Output of a DFT surrogate for possibly hypothetical materials (not first-principles results).

[ML-r2SCAN] tetragonal Ac2CuN2F2 [I4/mmm]: ⟨ωph⟩ = 227 cm-1
[ML-r2SCAN] triclinic SrLu2H4O2 [P-1]: ⟨ωph⟩ = 583 cm-1
[ML-r2SCAN] Y4Mn4In2Co2O21 [Fd-3m]: ⟨ωph⟩ = 380 cm-1
[ML-r2SCAN] monoclinic Ca4IrGa [C2/c]: ⟨ωph⟩ = 131 cm-1